Surrogate-model predictions

RuAl (110) deposited on Pt-terminated PtCoO₂ (0001) was studied in ML-r²SCAN+rVV10 (remark: this method has passed no lab check, and failed one on pairs that react), where its work of separation equals 5.67 J/m².
Within ML-r²SCAN+rVV10, Pm-3m AuZn(110) on P63/mmc TaS2(0001) is found to have a work of separation of 0.94 J/m².
Within ML-r²SCAN+rVV10, the TiO (001)/RbTmS₂ (101̄4) interface (remark: this method failed a lab check: work of separation) is found to have a work of separation of 1.64 J/m².
the LuN (100)/B₆O (011̄2) interface was studied in ML-r²SCAN+rVV10, where its work of separation equals 1.89 J/m².
the CoAl₂O₄ (110)/LaLuO₃ (100) interface was studied in ML-r²SCAN+rVV10, where its work of separation equals 2.92 J/m².
Im-3m K(110) on Pnnm Zr2Se(100) was studied in ML-r²SCAN+rVV10, where its work of separation equals 0.7 J/m².
Within ML-r²SCAN+rVV10, I4/mmm VNi3(001) on Fm-3m SrS(100) (remark: this method failed a lab check: work of separation) is found to have a work of separation of 1.24 J/m².
Within ML-r²SCAN+rVV10, Ag(111) on LaInO3(100) (orthorhombic perovskite structure) (remark: this method failed a lab check: a work of adhesion's change between two substrates) is found to have a work of separation of 0.95 J/m².